Every entry in this file is a machine-learned estimate of what the listed functional would return, not a calculated or measured result. Some random noise has been added.

Here the neutral-pair binding energy (positive when the pair is more stable than its separate neutral parts) for the B monovacancy in the first coordination shell of the Sc interstitial in bulk hexagonal BN is given by ML-HSE06 as 9.4 eV.
As for CoAl(110) deposited over a sheet density of 1.4e15 B atoms per cm² on B-ended ScB2(0001) (aluminium diboride structure) (remark: not checked against measurements), the relaxed interfacial work of separation with ML-r2SCAN comes out at about 2.9 J/m2.
Entry for the first-neighbour pair formed by Pd at an interstitial site and Mo at an interstitial site in Si (remark: all defects neutral): ML-HSE06 pair binding energy = 1.2 eV.
For the nearest-neighbour pair of the Zr_Ge substitutional defect and the B_i defect in Ge, the defect binding energy (pair and separate parts all uncharged, positive means bound) expected from ML-HSE06 is 1.4 eV.
Turning to an overlayer of Ni(111) on Hf-ended orthorhombic perovskite-type SrHfO3(010) with C at 0.60 monolayer coverage at the buried interface (remark: not checked against measurements), the ML-r2SCAN relaxed work of separation amounts to 0.7 J/m².
If you need the pairwise binding energy for substitutional Ni on the Si site and a substitutional B atom in adjacent positions in the Si lattice (remark: all defects neutral), ML-HSE06 gives 0.0 eV.
The ML-r2SCAN energy of segregation (dopant at the optimal interface site minus dopant in the semiconductor) for an interstitial Ti atom placed at the amorphous Al2O3-on-Si3Ge(001) interface (remark: an idealized interface; a learned potential made the glass) is -1.6 eV.
Here the work of separation (relaxed, with the impurity staying on whichever surface gives the lower energy) for the interface between Ti(0001) and bismite-type Bi2O3(-101) containing a sheet density of 2.5e14 Cl atoms per cm² (remark: this method failed a lab check: a work of adhesion's change between two substrates) is given by ML-r2SCAN+rVV10 as 4.34 J/m².
Property: defect-pair binding energy (all species neutral, positive for attraction); system: Bi on the In sublattice immediately neighbouring Br at a site normally held by O in bixbyite In2O3; ML-HSE06 value: about 0.1 eV.
For reference, the ML-HSE06 neutral-state binding energy for one O atom in an interstitial position and substitutional Ba on the Si site in adjacent positions in the SiGe, ordered as zinc blende (the real alloy is random) lattice is about 1.7 eV.
Here the work of separation (relaxed separated slabs minus the joined interface, per unit area, with the impurity on its preferred side) for the TiN(001)/TiB(210) (FeB structure) interface after the addition of Al impurities at 1.3e15 cm⁻² (remark: not checked against measurements) is given by ML-r2SCAN as 0.9 J/m².
If you need the segregation energy (negative when the best interface site is more stable than a site inside the semiconductor) for the Cr interstitial at the interface between Co (hcp) and Si(001) (remark: an idealized interface), ML-r2SCAN gives -2.1 eV.
With the ML-HSE06 functional, the association energy (energy released on pairing, with all species neutral) for the nearest-neighbour configuration of one H atom in place of a host Ge atom and Li occupying one Ge site in SiGe, ordered as zinc blende (the real alloy is random) works out to 1.9 eV.
The ML-r2SCAN+rVV10 work of separation (relaxed separated slabs minus the joined interface, per unit area, with the impurity on its preferred side) for the Ta(110)/YTaO4(010) (M′-fergusonite structure) interface with an amount of F equivalent to 0.57 ML (remark: this method failed a lab check: a work of adhesion's change between two substrates) is 1.17 J/m².
According to ML-HSE06, the binding energy (cost of moving the two defects far apart, all species neutral) for the Ga_Ge substitutional defect and interstitial Pt side by side in SiGe (F-43m) equals 1.9 eV.
